Estimated by a model fitted to DFT

estimated r²SCAN+rVV10 gives P6/mmm HfB2(0001) on Cmcm CaTi2O4(001) a separation work of 2.66 J/m^2.

estimated r²SCAN+rVV10 gives a WC (10-11)/Y2BiO2 (103) junction a separation work of 2.13 J/m^2.

estimated r²SCAN+rVV10 gives I4/mmm WSi2(101) on Pnnm PtGe2(101) a separation work of 2.67 J/m^2.

estimated r²SCAN+rVV10 gives an α-W (110)/YAlO3 (100) junction (remark: this method failed a lab check: work of separation) a separation work of 1.95 J/m^2.

estimated r²SCAN+rVV10 predicts that a ScNbO4 (110)/BaTe (100) junction has a separation work of 0.61 J/m^2.

estimated r²SCAN+rVV10 predicts that a Sc2O3 (110)/SiO2 (100) (P41212) junction has a separation work of 2.64 J/m^2.

estimated r²SCAN+rVV10 gives the Co (0001)–polar orthorhombic hafnia-type ZrO2 (110) interface (remark: this method failed a lab check: a work of adhesion's change between two substrates) an ideal work of separation (W_sep) of 1.71 J/m^2.

estimated r²SCAN+rVV10 predicts that a rhombohedral CuAlO2 (01-12)/Ag2SeO4 (011) junction has a separation work of 1.1 J/m^2.